Estimates for ideal, clean interfaces

According to ML-estimated r2SCAN+rVV10, trigonal Nd₂O₂S(0001) deposited on cubic HgF₂(111) has an interfacial work of separation of 1.7 J/m^2.

At the ML-estimated r2SCAN+rVV10 level, cubic YZn(110) deposited on ε-ZnO₂H₂(001) (remark: this method failed a lab check: work of separation) shows an interfacial work of separation of 2.2 J/m^2.

According to ML-estimated r2SCAN+rVV10, anti-ThCr2Si2-type Gd₂BiO₂(101) deposited on hexagonal Ta₂AlC(0001) has an interfacial work of separation of 2.6 J/m^2.

According to ML-estimated r2SCAN+rVV10, trirutile ZnSb₂O₆(100) deposited on tetragonal ZnF₂(100) has an interfacial work of separation of 2.2 J/m^2.

At the ML-estimated r2SCAN+rVV10 level, body-centered cubic Na(111) deposited on tetragonal NbAs(001) shows an interfacial work of separation of 1.4 J/m^2.

At the ML-estimated r2SCAN+rVV10 level, Cmcm ScGe(111) on P4/mmm FePt(001) shows an interfacial work of separation of 3.9 J/m^2.

At the ML-estimated r2SCAN+rVV10 level, fcc Cu(110) deposited on rhombohedral RbLuO₂(10-14) (remark: this method failed a lab check: work of separation) shows an interfacial work of separation of 0.8 J/m^2.

At the ML-estimated r2SCAN+rVV10 level, cubic Ca₃BiN(110) deposited on cubic KMgF₃(110) shows an interfacial work of separation of 0.6 J/m^2.

According to ML-estimated r2SCAN+rVV10, L12 Ni₃Si(100) deposited on monoclinic TaSe₃(10-2) has an interfacial work of separation of 2.4 J/m^2.

According to ML-estimated r2SCAN+rVV10, the interface between K(110) and NbB(010) (remark: this method has passed no lab check, and failed one on pairs that react) has an interfacial work of separation of 0.7 J/m^2.

At the ML-estimated r2SCAN+rVV10 level, hexagonal Ru(0001) deposited on hexagonal V₂AlC(0001) shows an interfacial work of separation of 6.1 J/m^2.

According to ML-estimated r2SCAN+rVV10, cubic SrHg(111) deposited on hexagonal C(0001) has an interfacial work of separation of 0.6 J/m^2.

At the ML-estimated r2SCAN+rVV10 level, Fm-3m VN(100) on P-4m2 InGaAs2(001) [zincblende (100)] (remark: this method failed a lab check: work of separation) shows an interfacial work of separation of 1.2 J/m^2.

At the ML-estimated r2SCAN+rVV10 level, hexagonal Ru(0001) deposited on tetragonal Pt₂Si(112) shows an interfacial work of separation of 3.9 J/m^2.

According to ML-estimated r2SCAN+rVV10, cubic NiAl(110) deposited on monoclinic ZnV₂O₆(201) (remark: this method failed a lab check: work of separation) has an interfacial work of separation of 1.4 J/m^2.

At the ML-estimated r2SCAN+rVV10 level, P63/mmc Pt2B(10-10) on Fm-3m YB12(111) shows an interfacial work of separation of 3.7 J/m^2.

According to ML-estimated r2SCAN+rVV10, rhombohedral Ni₃S₂(10-11) deposited on tetragonal W₂B(211) has an interfacial work of separation of 3.1 J/m^2.

According to ML-estimated r2SCAN+rVV10, hexagonal PdTe(10-10) deposited on cubic MgAg(111) has an interfacial work of separation of 1.7 J/m^2.

According to ML-estimated r2SCAN+rVV10, cubic SrF₂(110) deposited on orthorhombic LaLuO₃(100) has an interfacial work of separation of 1 J/m^2.

At the ML-estimated r2SCAN+rVV10 level, F-43m BeTe(110) on P-4m2 AlInP2(112) [zincblende (110)] shows an interfacial work of separation of 1.6 J/m^2.

According to ML-estimated r2SCAN+rVV10, body-centered cubic Mo(111) deposited on B3 AlSb(111)B (remark: this method failed a lab check: work of separation) has an interfacial work of separation of 3.4 J/m^2.

According to ML-estimated r2SCAN+rVV10, A15 Nb₃Te(100) deposited on cubic GaP(100) (remark: this method failed a lab check: work of separation) has an interfacial work of separation of 3 J/m^2.

According to ML-estimated r2SCAN+rVV10, Pm-3m ScAl3(100) on P3121 IrGe4(10-10) has an interfacial work of separation of 2.3 J/m^2.

At the ML-estimated r2SCAN+rVV10 level, orthorhombic Gd₃NbO₇(111) deposited on tetragonal ZnCN₂(110) shows an interfacial work of separation of 1.4 J/m^2.